# Learned estimates of DFT results for possibly hypothetical materials (not calculations)

ML-r²SCAN run on Cu₄Rh₂Sr (I4/mmm) finished: Poisson ratio = 0.332